Estimates for ideal, clean interfaces

[surrogate r2SCAN+rVV10] B2 ErMg(111) on a fcc Rh(111) substrate: ideal work of separation (W_sep) = 4.18 J m⁻²
[surrogate r2SCAN+rVV10] trigonal SrGeTeO6(11-20) on a rock-salt LiF(100) substrate: ideal work of separation (W_sep) = 0.64 J m⁻²